# Approximate values from a learned model

Formula	Space group	Case	Method	Remark	(0/-) thermodynamic transition level below the conduction band edge [eV]
O₅SrTe₂	Pbcn	Eu_Sr defect	ML-HSE06	further charges may be stable	0.4
GeS₂	P2₁/c	P_S defect	ML-r2SCAN+rVV10 with HSE06 band edges	further charges may be stable	1.5
wurtzite-stannite Cu₂MgS₄Si	-	Co_Mg defect	ML-r2SCAN with HSE06 band edges	further charges may be stable	1.0
BiHoPd	F4̄3m	Hᵢ defect	ML-r2SCAN with HSE06 band edges	further charges may be stable; 4f levels left out	0.1
ZrRhSb	F-43m	Sn on Sb's site	ML-r2SCAN with HSE06 band edges	further charges may be stable	1.5
ordered Zn₀.₇₅Cd₀.₂₅Se	P4̄3m	Te_Se defect	ML-HSE06	further charges may be stable	0.0
chalcopyrite CuInTe₂	-	Co_In defect	ML-DD-RSH-CAM	further charges may be stable	1.0
CuO₂Sc	R3̄m	Hᵢ defect	ML-HSE06	further charges may be stable	1.5
GeO₆S₂	P2₁/c	Al_Ge defect	ML-DD-RSH-CAM	further charges may be stable	3.9
S₂Si	P2₁/c	Ag_Si defect	ML-r2SCAN+rVV10 with HSE06 band edges	further charges may be stable	2.6
MgPRb	P4/nmm	S_P defect	ML-r2SCAN with HSE06 band edges	further charges may be stable	0.0
As₆O₂₄SrZr₄	R3̄	Nb_Zr defect	ML-DD-RSH-CAM	further charges may be stable	2.5
Cu3TaTe4	P-43m	Ce on Ta's site	ML-DD-RSH-CAM	further charges may be stable	1.3
BaMgN₅O₂P₃	P2₁/c	C_N defect	ML-HSE06	further charges may be stable	3.4
Ga₂SSi	I4̄2d	C_Ga defect	ML-DD-RSH-CAM	further charges may be stable	0.9
CaPdS2	Cmcm	As on S's site	ML-HSE06	further charges may be stable	0.3
AuBaFS	Cmme	K_Ba defect	ML-HSE06	further charges may be stable	2.4
Cu₂GeS₄Zn	I4̄	N_S defect	ML-r2SCAN with HSE06 band edges	further charges may be stable	1.5
BaMg₂P₂	P3̄m1	K_Ba defect	ML-r2SCAN+rVV10 with HSE06 band edges	further charges may be stable	1.7
Ca₂O₆PtSn	P2₁/c	Nb_Sn defect	ML-HSE06	further charges may be stable	0.2
CaCu₂S₄Sn	Pmn2₁	Co_Sn defect	ML-r2SCAN with HSE06 band edges	further charges may be stable	1.3
Cd₂Cl₂Sb	P2₁/c	Te_Cl defect	ML-HSE06	further charges may be stable	1.5
Al₃CoO₁₆Sb₄	Cmcm	Sb_Al defect	ML-HSE06	further charges may be stable	0.3
Ag2SnTeS2	Imm2	N on S's site	ML-DD-RSH-CAM	further charges may be stable	0.6